Estimated by a model fitted to DFT

Calculations on Fm-3m Rb2SnCl6(110) on Pnma Sr3GeO(100) with surrogate r2SCAN+rVV10 yield a work of separation of 1.4 J/m².
Calculations on a P21/m TaSe3(001)/R3m Sb2TeSe2(0001) stack with surrogate r2SCAN+rVV10 (remark: this method failed a lab check: work of separation) yield a work of separation of 0.3 J/m².
With surrogate r2SCAN+rVV10, we obtain for Fd-3m Fe3O4(100) on Pnma PdSi(101) a work of separation of 1.67 J/m².
Calculations on a P63/mmc Dy(10-10)/P4/mmm FePt(101) stack with surrogate r2SCAN+rVV10 yield a work of separation of 3.34 J/m².